Machine-learning estimates, not calculations

{"compound": "Pm3̄m ScAl₃(111)/C2/m Ga₄GeO₈(201̄) interface", "method": "surrogate r2SCAN+rVV10", "remark": "this method failed a lab check: work of separation", "work of separation per unit area [J m⁻²]": 1.13}
{"compound": "P6/mmm ZrB₂(112̄0)/P2/c GdTaO₄(001) interface", "method": "surrogate r2SCAN+rVV10", "remark": "this method failed a lab check: work of separation", "work of separation per unit area [J m⁻²]": 1.76}